Estimates for ideal, clean interfaces

With ML-predicted r2SCAN+rVV10, we obtain for a film of orthorhombic vanadium monoboride (010) on chalcopyrite CuBS2(101) (remark: this method failed a lab check: work of separation) a work of separation W_sep of 3.1 J m⁻².
Calculations on Nb(110) on HfSiO4(100) (zircon structure) with ML-predicted r2SCAN+rVV10 (remark: this method failed a lab check: a work of adhesion's change between two substrates) yield a work of separation W_sep of 1.5 J m⁻².
With ML-predicted r2SCAN+rVV10, we obtain for a film of orthorhombic K2PtS2(011) on tetragonal bismuth oxyselenide (101) a work of separation W_sep of 0.5 J m⁻².
Calculations on a film of trigonal tin diselenide (0001) on cubic potassium hexachloropalladate(IV) (111) with ML-predicted r2SCAN+rVV10 yield a work of separation W_sep of 0.2 J m⁻².
With ML-predicted r2SCAN+rVV10, we obtain for I4/mmm CaO2(001) on C2/c GdNbO4(010) a work of separation W_sep of 0.6 J m⁻².
With ML-predicted r2SCAN+rVV10, we obtain for a film of rhombohedral Ti5Al2C3(0001) on rhombohedral KLaO2(10-14) (remark: this method failed a lab check: work of separation) a work of separation W_sep of 1.3 J m⁻².
Calculations on a film of cubic rubidium selenide (110) on cubic cadmium sulfide (100) with ML-predicted r2SCAN+rVV10 yield a work of separation W_sep of 0.7 J m⁻².
With ML-predicted r2SCAN+rVV10, we obtain for P6/mmm VB2(10-11) on Fm-3m Pt(100) a work of separation W_sep of 4.4 J m⁻².
Calculations on a film of γ′-Cu3Al(001) on D022 NbGa3(001) with ML-predicted r2SCAN+rVV10 yield a work of separation W_sep of 2.8 J m⁻².
Calculations on a film of trigonal tellurium(10-10) on cubic Cu3VS4(110) with ML-predicted r2SCAN+rVV10 yield a work of separation W_sep of 0.7 J m⁻².
Calculations on a film of cubic rhodium silicide (111) on orthorhombic Cu2SnTe3(101) with ML-predicted r2SCAN+rVV10 yield a work of separation W_sep of 1.9 J m⁻².
Calculations on Pmn21 WTe2(001) on Fd-3m LaNi2(100) with ML-predicted r2SCAN+rVV10 yield a work of separation W_sep of 1.3 J m⁻².
With ML-predicted r2SCAN+rVV10, we obtain for a film of hexagonal titanium(0001) on rhombohedral ferric oxide (0001) (remark: this method failed a lab check: work of separation) a work of separation W_sep of 3.8 J m⁻².
With ML-predicted r2SCAN+rVV10, we obtain for Pnnm NiSb2(010) on R-3c Al2O3(11-23) (remark: this method failed a lab check: work of separation) a work of separation W_sep of 0.8 J m⁻².
Calculations on a film of hexagonal Ta5N6(0001) on rock-salt indium monotelluride (111) with ML-predicted r2SCAN+rVV10 yield a work of separation W_sep of 2.2 J m⁻².
Calculations on Fm-3m ThP(100) on Fm-3m NbC(100) with ML-predicted r2SCAN+rVV10 yield a work of separation W_sep of 1.4 J m⁻².
Calculations on a film of gold(001) on alumina(0001) (corundum structure) with ML-predicted r2SCAN+rVV10 (remark: this method failed a lab check: a work of adhesion's change between two substrates) yield a work of separation W_sep of 1 J m⁻².
Calculations on a film of hexagonal gallium(II) sulfide (0001) on cubic carbon(110) with ML-predicted r2SCAN+rVV10 yield a work of separation W_sep of 0.3 J m⁻².
With ML-predicted r2SCAN+rVV10, we obtain for a film of hexagonal NdGa2(10-12) on cubic gallium phosphide (110) (remark: this method failed a lab check: work of separation) a work of separation W_sep of 1.6 J m⁻².
Calculations on a film of α-V3S(110) on cubic thallium hexachloroplatinate (100) with ML-predicted r2SCAN+rVV10 (remark: this method failed a lab check: work of separation) yield a work of separation W_sep of 0.9 J m⁻².
Calculations on a film of cubic tantalum nitride (100) on orthorhombic copper germanide (001) with ML-predicted r2SCAN+rVV10 yield a work of separation W_sep of 2.1 J m⁻².
With ML-predicted r2SCAN+rVV10, we obtain for a film of orthorhombic dimolybdenum carbide (111) on tetragonal tantalum phosphide (101) a work of separation W_sep of 3.8 J m⁻².
Calculations on I4/mmm MoSi2(001) on R32 Ni3S2(10-11) with ML-predicted r2SCAN+rVV10 yield a work of separation W_sep of 2.1 J m⁻².
With ML-predicted r2SCAN+rVV10, we obtain for P63/mmc Tl(10-10) on C2/m TaSb2(001) a work of separation W_sep of 1.5 J m⁻².
With ML-predicted r2SCAN+rVV10, we obtain for a film of orthorhombic indium monosulfide (010) on cubic potassium bromide (110) a work of separation W_sep of 0.4 J m⁻².
Calculations on a film of cubic LaRu2(111) on hexagonal hafnium diboride (0001) with ML-predicted r2SCAN+rVV10 yield a work of separation W_sep of 4.8 J m⁻².
With ML-predicted r2SCAN+rVV10, we obtain for a film of cubic sodium bromide (100) on cubic TbNiSb(100) a work of separation W_sep of 0.5 J m⁻².
Calculations on a film of tetragonal tantalum dioxide (101) on cubic SrPd2(111) with ML-predicted r2SCAN+rVV10 yield a work of separation W_sep of 2.1 J m⁻².
With ML-predicted r2SCAN+rVV10, we obtain for a film of hexagonal tungsten diselenide (0001) on tetragonal terbium oxytelluride (101) a work of separation W_sep of 0.4 J m⁻².
Calculations on a film of tetragonal BaNb7O9(001) on hexagonal lanthanum fluoride selenide (10-12) with ML-predicted r2SCAN+rVV10 (remark: this method failed a lab check: work of separation) yield a work of separation W_sep of 1.2 J m⁻².
With ML-predicted r2SCAN+rVV10, we obtain for a film of hexagonal dihafnium sulfide (0001) on hexagonal hafnium diboride (10-11) a work of separation W_sep of 4.3 J m⁻².
With ML-predicted r2SCAN+rVV10, we obtain for a film of orthorhombic Sr3Sn2O7(100) on rhombohedral copper aluminum oxide (01-12) a work of separation W_sep of 1 J m⁻².